## HfGe2O4 [P42/mbc]
ML-r²SCAN results
cohesive energy: 5.92 eV/atom

## orthorhombic Cl3CsSr [#19]
ML-r²SCAN results
cohesive energy: 3.90 eV/atom

## monoclinic FMoO5Ta [#6]
ML-r2SCAN+rVV10 results
cohesive energy: 6.33 eV/atom

## rhombohedral CCr2Rh2 [#166]
ML-r²SCAN results
cohesive energy: 5.17 eV/atom

## Cu6RuO8Cl [Fm-3m]
ML-r²SCAN results
cohesive energy: 4.16 eV/atom

## tetragonal As2HgSe4Si [#121]
ML-r2SCAN+rVV10 results
cohesive energy: 2.94 eV/atom

## Y16LiCu15Sb32 [I-42m]
ML-r2SCAN+rVV10 results
cohesive energy: 4.21 eV/atom

## orthorhombic CaMgP2Ra [#36]
ML-r2SCAN+rVV10 results
cohesive energy: 3.79 eV/atom